Predictions of a model fitted to DFT (not first-principles results)

[ML-r2SCAN] Ni2In3 on α-Ga2O3(0001): interfacial energy γ = 1.25 J/m²